Predictions of a model fitted to DFT for materials that may not exist (not simulated directly):

Formula  Symmetry  System  Theory  Remark  Result
Ta2AlC/AlGaAs2(001)  -  -  ML-r²SCAN with HSE06 band edges  this method failed a lab check  n-type SBH 0.68 eV
orthorhombic CuPd6Mn2  Immm  -  ML-DFT-r2SCAN  -  predicted bandgap energy 0.00 eV
amorphous silicon calcium aluminum oxynitride (Si0.74Ca0.21Al0.05O0.92N0.564)  -  -  ML-r²SCAN+rVV10  a learned potential made the glass  energy of formation from the elements -2.31 eV/atom
Pd5In3/AlGaN2(10-10)  -  -  ML-DFT-r2SCAN  -  specific interface energy γi 1.91 J/m^2
monoclinic Ca5BaTe6  C2/m  K_Ba  ML-DFT-HSE06  further charges may be stable  (0/-1) thermodynamic transition level above the valence band edge 0.04 eV
tetragonal Mo9Ge  P4/mmm  -  ML-DFT-r2SCAN  -  bare plasma frequency ωpl 4.50 eV
amorphous Sn0.53Mg0.47O1.53  -  -  ML-r²SCAN+rVV10  a learned potential made the glass  energy of formation from the elements -2.20 eV/atom
junction between GaSb and InxAl1−xAs (x = 0.4375) (substrate: AlSb(001))  -  -  ML-HSE06 + SOC  this method failed a lab check  ΔEc (In0.4375Al0.5625As relative to GaSb) -0.21 eV
rhombohedral Rh2Ga5Zr2Hf3Ca3N15  R3  -  ML-DFT-r2SCAN  -  formation enthalpy -1.10 eV/atom
tetragonal BIT  I4/mmm  v_O^×, O-rich  ML-DFT-r2SCAN  -  E_form 3.54 eV
amorphous zirconium oxynitride (ZrO1.66N0.226)  -  -  ML-DFT-r2SCAN  a learned potential made the glass  static dielectric constant ε0 25.7
P42/mnm IrO2(100)/Pnma NdGaO3(100) stack, coincidence cell 2  -  -  ML-r²SCAN+rVV10  this method failed a lab check  work of separation (WoS) 2.84 J/m^2